Rough figures, taken from calculations and perturbed at random

Calculations on S on C's site next to a vacancy of Si in 4H-SiC with approximate HSE06 (remark: S_C–v_Si can rearrange into a lower defect; v_Si can rearrange into a lower defect) yield a fixed-charge binding energy for S_C(+1) + v_Si(-3) → S_C–v_Si(-2) of 5.98 eV.